Surrogate-model predictions

Q: What does ML-HSE give for a La–C defect pair (La_Ge–C_Ge) in diamond-cubic germanium (Fd-3m, cubic) (remark: shallow levels aren't counted)?
A: The charge-state transition level (0/1−) referenced to the VBM is 0.2 eV.

Q: What does ML-HSE give for a Zn–S defect pair (Zn_Ga–S_O) in indium gallium zinc oxide (InGaZnO4) (P2/m, monoclinic) (modeled as an ordered alloy) (remark: shallow levels aren't counted)?
A: The charge-state transition level (1+/1−) referenced to the VBM is 1.61 eV.

Q: What does ML-predicted HSE give for a H–As defect pair (H_i–As_O) in monoclinic gallia (remark: shallow levels aren't counted)?
A: The charge-state transition level (4+/2+) referenced to the VBM is 1.35 eV.

Task: estimate the estimated HSE result for a N–F defect pair (N_i–F_i) in alpha-quartz silicon dioxide (remark: shallow levels aren't counted).
Answer: charge-state transition level (1+/0) referenced to the VBM 1.96 eV

Task: estimate the estimated HSE result for a S–P defect pair (S_Si–P_Si) in 4H-carborundum (remark: shallow levels aren't counted).
Answer: charge-state transition level (1+/0) referenced to the VBM 3.05 eV

Task: estimate the surrogate HSE result for an As–Nb defect pair (As_i–Nb_B) in cubic boron monoarsenide (remark: shallow levels aren't counted).
Answer: charge-state transition level (1+/0) referenced to the VBM 1.1 eV

Task: estimate the estimated HSE result for a P–Al defect pair (P_O–Al_Hf) in monoclinic hafnium dioxide (remark: shallow levels aren't counted).
Answer: charge-state transition level (2+/2−) referenced to the VBM 3.01 eV

Q: What does ML-HSE give for a Mg–B defect pair (Mg_Mo–B_Mo) in 2H-molybdenum(IV) sulfide (P6_3/mmc, hexagonal) (remark: shallow levels aren't counted)?
A: The charge-state transition level (2−/3−) referenced to the VBM is 1.12 eV.